These calculated values have been blurred a little, so none is exact

Task: estimate the approximate HSE06 result for the Ga_Al-N_O pair in α-Al2O3 [R-3c].
Answer: transition level above valence band (+1/0) 1.52 eV

Task: estimate the approximate HSE06 result for La in place of one Hf atom next to substitutional Sr on the Hf sublattice in Hf0.5Zr0.5O2 in hafnia's polar orthorhombic form, with Hf and Zr in alternate (001) planes (remark: the host may rearrange around La_Hf–Sr_Hf(-1)).
Answer: position of the 0/-1 level above the VBM 0.57 eV

Task: estimate the approximate HSE06 result for a vacant nitrogen site beside oxygen substituting for nitrogen in wurtzite AlN (remark: O_N–v_N(+4) may not be converged).
Answer: energy of the +4/+2 transition above the valence band top 0.25 eV

Task: estimate the approximate HSE06 result for the Al_Ga-Mn_Ga pair in wurtzite GaN.
Answer: transition level for +1/0 relative to the VBM 0.58 eV

Q: What does approximate HSE06 give for the 1NN complex of interstitial H with an empty B lattice site in zinc-blende BAs (remark: at or just beyond a band edge in HSE06)?
A: The position of the +1/0 level above the VBM is 0.23 eV.

Q: What does approximate HSE06 give for the 1NN complex of the H interstitial with one N atom in place of a host C atom in 4H-SiC?
A: The +2/0 level, VBM-referenced is 1.19 eV.

Task: estimate the approximate HSE06 result for a nearest-neighbor pair of substitutional N on the O sublattice and In on the Sn site in alpha-SnO [P4/nmm].
Answer: -1/-2 level, VBM-referenced 0.89 eV

Q: What does approximate HSE06 give for a single Cl atom replacing O in the first coordination shell of the O_i defect in m-ZrO2?
A: The -1/-2 level, VBM-referenced is 5.05 eV.